Formula & Space group & Case & Method & Remark & Result \\
\hline
LuGdK$_2$Cs$_4$F$_{12}$ & Pmmm & - & ML-r2SCAN+rVV10 & - & hole mass 23.0 m_e \\
Sb$_2$(PO$_4$)$_3$ & P-1 & - & ML-r2SCAN+U & - & bulk modulus 49.0 GPa \\
sodium silver fluoride Na$_2$Ag$_4$F$_{11}$ & P-1 & (010) face & ML-r2SCAN & - & ionization energy 7.66 eV \\
Ta$_2$Si on top of H-terminated diamond(111) & - & - & ML-r2SCAN with HSE06 band edges & this method failed a lab check & electron barrier 4.75 eV \\
NdTe(100) [Fm-3m] on ZnAl$_2$Te$_4$(100) [I-4] & - & - & ML-r2SCAN+rVV10 & this method failed a lab check & work of separation 0.53 J/m² \\
melt-quenched amorphous Zr$_{0.4}$La$_{0.3}$Pb$_{0.22}$Sr$_{0.08}$O$_{1.55}$ & - & - & ML-r2SCAN+rVV10 & a learned potential made the glass & formation energy -3.23 eV/atom \\
Ni$_3$GeAs & Cm & - & ML-r2SCAN & - & estimated band gap 0.00 eV \\
WCrCoIr intermetallic & Pmmm & - & ML-r2SCAN & - & estimated band gap 0.00 eV \\
zirconium indium boride Zr$_3$In$_2$B$_4$ & P-3m1 & (0001) face & an ML model of the study of adsorption in HSE06 (starting from r2SCAN's structures) & - & adsorption energy of CO by HSE06 -0.13 eV \\
tin selenide Sn$_7$Se$_{25}$ & C2/c & aluminum on the tin site & ML-HSE06 & further charges may be stable & transition level above valence band (0/-1) 0.30 eV \\
strontium nickel oxide Sr$_{31}$NiO$_{32}$ & Pm-3m & - & ML-r2SCAN+U & - & bulk modulus 91 GPa \\
SrHfO$_3$/Y$_{0.5}$Bi$_{0.5}$ScO$_3$ grown on SrHf$_{0.5}$Sn$_{0.5}$O$_3$(001) & - & - & an ML model of a dielectric-dependent hybrid + spin-orbit coupling & this method failed a lab check & electron barrier from the first layer into the second -1.00 eV \\
Y$_2$MgZn$_4$Mn$_3$ intermetallic & P-4m2 & - & ML-r2SCAN & - & estimated band gap 0.00 eV \\
Li$_3$CaNiBi$_5$ intermetallic & C2/m & - & ML-r2SCAN+rVV10 & - & energy of formation -0.39 eV/atom \\
KBaNb2O5Ga & P4/mmm & - & ML-r2SCAN & - & shear modulus 89 GPa \\
KBiMo2O8 & I-4m2 & - & ML-r2SCAN & - & hole mass 1.67 m_e \\
monolayer ZrNCl on Ir(110) & - & - & ML-r2SCAN+rVV10 with HSE06 band edges & this method failed a lab check & electron barrier 0.12 eV \\
cubic RbLi₃Ca₄F₁₂ & Im3̄ & - & ML-r2SCAN+rVV10 & - & hole mass 13.3 m_e \\
SrAs$_2$P & C2/m & - & ML-r2SCAN & - & estimated band gap 0.14 eV \\
Ba$_2$Mg$_5$Zn$_3$ intermetallic & Im-3m & - & ML-r2SCAN & - & energy of formation -0.06 eV/atom \\
scandium zirconium oxide Sc$_2$Zr$_8$O$_{19}$ & P31m & - & ML-r2SCAN+rVV10 & - & bulk modulus 204 GPa \\
PdPt$_2$Cu$_6$ intermetallic & R-3m & - & ML-r2SCAN & - & plasma frequency 5.80 eV \\
Lu$_2$Ge$_2$O$_7$ (lutetium pyrogermanate) & P2$_1$/c & (001) face & an ML model of the study of adsorption in HSE06 (starting from r2SCAN's structures) & - & adsorption energy of H by HSE06 0.35 eV \\
magnesium cadmium telluride Mg$_2$CdTe$_3$ & Cmc2$_1$ & (100) face, from the bulk band edges & ML-HSE06 & - & ionization energy 6.34 eV \\